# Predictions of a model fitted to DFT (not calculations)

When F on Te's site in Mg2Cd2Te3Se (space group C2) (in the growth that favours it most) is calculated with ML-r2SCAN+rVV10 with HSE06 band edges (remark: further charges may be stable), the formation energy with Fermi level in mid gap is 1.64 eV. When a tellurium vacancy defect in NaMg$_{2}$GaTe$_{4}$ (space group No. 62) (at the allowed chemical potentials that minimize its formation energy) is calculated with ML-r2SCAN+rVV10 with HSE06 band edges (remark: further charges may be stable), the formation energy with Fermi level in mid gap is 2.12 eV. We ran ML-r2SCAN with HSE06 band edges on a selenium-for-oxygen substitution in Pb$_{5}$W$_{8}$O$_{22}$ (space group No. 176) (at the allowed chemical potentials that minimize its formation energy) (remark: further charges may be stable) and found that its formation energy with Fermi level in mid gap is 1.46 eV. When the hydrogen interstitial in PbSnTe$_{2}$ (space group No. 123) is calculated with an ML model of the study of a defect (r2SCAN+rVV10, against HSE06's band edges) (remark: further charges may be stable), the defect's formation energy in mid-gap, under the growth that favours it is 1.61 eV. When an yttrium-for-iridium substitution in Ba$_{2}$Cu$_{2}$IrO$_{6}$ (space group No. 12) (at the allowed chemical potentials that minimize its formation energy) is calculated with ML-r2SCAN with HSE06 band edges (remark: further charges may be stable), the formation energy with Fermi level in mid gap is 1.77 eV. We ran ML-r2SCAN with HSE06 band edges on a silicon vacancy defect in AlSi$_{4}$C$_{4}$N (space group No. 36) (at the allowed chemical potentials that minimize its formation energy) (remark: further charges may be stable) and found that its formation energy with Fermi level in mid gap is 6.90 eV. When a tellurium-for-arsenic substitution in Nowotny–Juza LiMgAs is calculated with an ML model of the study of a defect (r2SCAN+rVV10, against HSE06's band edges, with one trapped carrier's self-interaction removed) (remark: further charges may be stable), the defect's formation energy in mid-gap, under the growth that favours it is -0.05 eV. When an arsenic antisite on the indium site in In$_{7}$GaAs$_{8}$ (space group No. 10) is calculated with an ML model of the study of a defect (r2SCAN+rVV10, against HSE06's band edges) (remark: further charges may be stable), the defect's formation energy in mid-gap, under the growth that favours it is 0.95 eV. When a sulfur-for-oxygen substitution in CuTa$_{3}$O$_{8}$ (space group No. 72) is calculated with an ML model of the study of a defect (r2SCAN+rVV10, against HSE06's band edges) (remark: further charges may be stable), the defect's formation energy in mid-gap, under the growth that favours it is 3.63 eV. When a titanium-for-tin substitution in SnO$_{2}$ (space group No. 136) is calculated with an ML model of the study of a defect (r2SCAN, against HSE06's band edges, with one trapped carrier's self-interaction removed) (remark: further charges may be stable), the defect's formation energy in mid-gap, under the growth that favours it is 0.35 eV. When a nickel-for-titanium substitution in Ba$_{2}$TiO$_{4}$ (space group No. 62) (at the allowed chemical potentials that minimize its formation energy) is calculated with ML-r2SCAN with HSE06 band edges (remark: further charges may be stable), the formation energy with Fermi level in mid gap is 0.19 eV. We ran ML-r2SCAN with HSE06 band edges on a hafnium vacancy defect in Hf$_{2}$SnO$_{5}$ (space group No. 59) (at the allowed chemical potentials that minimize its formation energy) (remark: further charges may be stable) and found that its formation energy with Fermi level in mid gap is 1.87 eV. We ran ML-r2SCAN+rVV10 with HSE06 band edges on a selenium interstitial in Sc$_{2}$(SeO$_{3}$)$_{3}$ (space group No. 160) (at the allowed chemical potentials that minimize its formation energy) (remark: further charges may be stable) and found that its formation energy with Fermi level in mid gap is 3.02 eV. When the fluorine interstitial in B1 MgO is calculated with an ML model of the study of a defect (r2SCAN, against HSE06's band edges) (remark: further charges may be stable), the defect's formation energy in mid-gap, under the growth that favours it is 4.52 eV. We ran ML-r2SCAN+rVV10 with HSE06 band edges on a silver vacancy defect in Ag$_{2}$In$_{2}$TeSe$_{3}$ (space group No. 5) (at the allowed chemical potentials that minimize its formation energy) (remark: further charges may be stable) and found that its formation energy with Fermi level in mid gap is 0.40 eV. When the chlorine interstitial in AgGaTeSe (space group No. 24) is calculated with an ML model of the study of a defect (r2SCAN+rVV10, against HSE06's band edges) (remark: further charges may be stable), the defect's formation energy in mid-gap, under the growth that favours it is 1.90 eV.